Task: estimate the ML-r²SCAN result for ScGe5 in P1.
Answer: estimated VBM–CBM gap 0.00 eV

Q: What does ML-r²SCAN+rVV10 give for Cu2Si2S5 in Cmc21?
A: The estimated VBM–CBM gap is 1.76 eV.